| Compound | Functional | Remark | Young's modulus [GPa] |
|---|---|---|---|
| amorphous Al0.69La0.16Ba0.15O0.74N0.46 | ML-r²SCAN+rVV10 | a learned potential made the glass | 109 |
| amorphous SrO-SnO2-SiO2 (23 mol% SnO2 and 22 mol% SiO2, balance SrO) | ML-r²SCAN+rVV10 | a learned potential made the glass | 67 |
| amorphous In0.69Zn0.19Sn0.12O1.465 | ML-r²SCAN+rVV10 | a learned potential made the glass | 109 |
| amorphous Cu96H4 (2.857 g/cm3) | ML-r²SCAN+rVV10 | a learned potential made the glass | 172 |
| amorphous SiO2/SrO-doped HfO2 (15 mol% SiO2 and 6 mol% SrO) | ML-r²SCAN+rVV10 | a learned potential made the glass | 127 |
| amorphous Se61Al19Zn14La6 oxide | ML-r²SCAN+rVV10 | a learned potential made the glass | 48.0 |
| amorphous Ni66Ti34 oxide | ML-r²SCAN+rVV10 | a learned potential made the glass | 116 |
| amorphous Fe59P33Ta8 | ML-r2SCAN | a learned potential made the glass; the modulus is about 15% above a fully relaxed glass's | 157 |